Estimated by a model fitted to DFT

ML-estimated r2SCAN+rVV10 predicts that Pd(001) on NiSi(210) (MnP structure) (remark: this method has passed no lab check, and failed one on pairs that react) has a work of interfacial separation per unit area of 4 J m⁻².
ML-estimated r2SCAN+rVV10 gives Cu(001) bonded to TaN-terminated ε-TaN-structured TaN(0001) (remark: this method has passed no lab check, and failed one on pairs that react) a work of interfacial separation per unit area of 2.31 J m⁻².
ML-estimated r2SCAN+rVV10 predicts that Cmcm ZrSi2(010) on Pmc2_1 AlGaN2(110) [wurtzite (10-10)] (remark: this method failed a lab check: work of separation) has an interface separation energy of 2.34 J m⁻².
ML-estimated r2SCAN+rVV10 predicts that Fm-3m Au(100) on Pnma NiGe(101) has an interface separation energy of 2.52 J m⁻².